# Surrogate-model predictions for materials that may not exist

Q: What does ML-r2SCAN give for Mg4Al4ReBi3Se8O4 [P21/m] (remark: without LO-TO splitting)?
A: The highest Γ-point phonon frequency is 784 cm^-1.

Task: estimate the ML-optB86b-vdW result for trigonal NaSc2Ti2VN6 [P-3m1, no. 164].
Answer: heat of formation -1.64 eV per atom

Q: What does ML-r2SCAN+rVV10 with HSE06 band edges give for a film of hexagonal WSe2 (0001) on tetragonal Sr4As2O (001)?
A: The hole barrier from WSe2 into Sr4As2O is -0.66 eV.

Task: estimate the ML-r2SCAN result for tetragonal Mg2Pt(101) surface [I4/mcm, no. 140].
Answer: surface energy 1.16 J m-2

Task: estimate the ML-r2SCAN result for rhombohedral Sc2MnBIr5W [R3m, no. 160].
Answer: estimated band gap 0.00 eV

Q: What does ML-HSE06 give for triclinic Mg7Bi8GeO8N8 [P1, no. 1]?
A: The heat of formation is -0.93 eV per atom.

Task: estimate the ML-r2SCAN+rVV10 result for rhombohedral GaIrO3(10-14) surface [R-3, no. 148].
Answer: surface energy 1.77 J m-2

Task: estimate the ML-r2SCAN with HSE06's shift result for a-Te43Se30Ge27 (remark: a learned potential made the glass; this method failed a lab check).
Answer: estimated Tauc gap energy ET 0.86 eV

Q: What does ML-r2SCAN+rVV10 with HSE06 band edges give for B on Ag's site in AgB2PSe2 [I-4m2] (remark: further charges may be stable)?
A: The (+1/0) defect level above the top of the valence band is 0.65 eV.

Task: estimate the ML-HSE06 result for orthorhombic InAl2Sb3(100) surface [Cmc21, no. 36] (from the bulk band edges).
Answer: ionization potential (IP) 5.09 eV

Task: estimate the ML-HSE06+SOC result for Ge/GaAs0.4375Sb0.5625 on GaAs(110) (remark: this method failed a lab check).
Answer: electron barrier from Ge into GaAs0.4375Sb0.5625 0.05 eV

Q: What does ML-r2SCAN give for Ta2C/InAlAs2 (110)?
A: The interface energy per unit area is 1.40 J m-2.

Q: What does an ML model of a dielectric-dependent hybrid+SOC give for the PbTi0.25Zr0.75O3/Sr0.5Pb0.5Sn0.75Ti0.25O3 heterojunction, pseudomorphic on PbZr0.75Ti0.25O3(001) (remark: this method failed a lab check)?
A: The hole barrier from PbZr0.75Ti0.25O3 into Sr0.5Pb0.5Sn0.75Ti0.25O3 is 0.26 eV.

Q: What does an ML model of a learned potential give for a-Y2O3-SiO2-Ta2O5 (40.7 mol% Y2O3 and 7.4 mol% Ta2O5, balance SiO2)?
A: The density is 4.65 g/cm^3.

Task: estimate the ML-r2SCAN+rVV10 result for Nb52Si33Zn15 amorphous alloy (remark: a learned potential made the glass).
Answer: ΔEf -0.31 eV per atom

Task: estimate the ML-HSE06+SOC result for the GaSb/Al0.3125In0.6875As heterojunction, pseudomorphic on ZnTe(001) (remark: this method failed a lab check).
Answer: electron barrier from GaSb into In0.6875Al0.3125As -0.54 eV

Q: What does ML-r2SCAN give for rhombohedral FePd2Sn4 [R-3m, no. 166]?
A: The bulk modulus B0 is 94 GPa.

Task: estimate the ML-r2SCAN result for triclinic BaSrZr3Cl2F14 [P-1, no. 2].
Answer: ε(0) 9.5

Task: estimate the ML-r2SCAN+rVV10 result for triclinic C16F11AgCl4O3 [P-1, no. 2].
Answer: hole effective mass 7.9 m_e

Task: estimate the ML-r2SCAN+rVV10 result for amorphous Sb43In33P24 oxide (remark: a learned potential made the glass).
Answer: modulus of elasticity in tension 77 GPa

Task: estimate the ML-HSE06 result for monoclinic LaCuTeSe(011) surface [P21/c, no. 14] (from the bulk band edges).
Answer: ionization potential (IP) 4.87 eV

Task: estimate the ML-r2SCAN result for Zr3Al on amorphous Al2O3 with 7 O/nm² between them (remark: a learned potential made the glass).
Answer: ideal work of separation with unrelaxed surfaces 2.47 J m-2

Task: estimate the ML-r2SCAN result for orthorhombic LiBiSe2 [Pnma, no. 62].
Answer: ε(0) 31.0

Q: What does ML-r2SCAN with HSE06 band edges give for Pd3Sn/AlGaN2 (10-10) (remark: this method failed a lab check)?
A: The Ec − EF at the interface is 2.25 eV.

Q: What does ML-r2SCAN with HSE06 band edges give for S on Ge's site in Rb8GeS6 [Pna21] (in the growth that favours it most) (remark: further charges may be stable)?
A: The formation energy with the Fermi level at midgap is 1.34 eV.

Task: estimate the ML-r2SCAN+rVV10 with HSE06 band edges result for the Y (0001)–monolayer MoS2 interface (remark: this method failed a lab check).
Answer: Ec − EF at the interface 0.53 eV

Q: What does ML-HSE06 give for S on the Cd site in monoclinic Ca2CdS3 [Cc, no. 9] (remark: further charges may be stable)?
A: The (+1/0) defect level above the top of the valence band is 1.01 eV.

Q: What does ML-r2SCAN give for rhombohedral BiBO3 [R-3c, no. 167]?
A: The shear modulus is 44.8 GPa.

Task: estimate the ML-HSE06+SOC result for the In0.9375Ga0.0625As0.3125P0.6875/In0.5Al0.5As0.5625P0.4375 heterojunction, pseudomorphic on GaAs(001) (remark: this method failed a lab check).
Answer: hole barrier from In0.9375Ga0.0625As0.3125P0.6875 into In0.5Al0.5As0.5625P0.4375 0.27 eV

Task: estimate the ML-r2SCAN+rVV10 with HSE06 band edges result for delafossite PtCoO2 (0001) on tetragonal ZnP2 (001) (remark: this method failed a lab check).
Answer: Ec − EF at the interface 0.84 eV

Task: estimate the ML-r2SCAN with hybrid band edges result for 4H-SiC covered by amorphous P0.7Hf0.3O2.35 (remark: a learned potential made the glass; this method failed a lab check).
Answer: electron barrier from 4H-SiC into P0.7Hf0.3O2.35 3.55 eV

Q: What does ML-r2SCAN give for a-Al2O3-La2O3-SiO2 (33.3 mol% SiO2 and 26.7 mol% La2O3, balance Al2O3) (remark: a learned potential made the glass)?
A: The ε(0) is 12.5.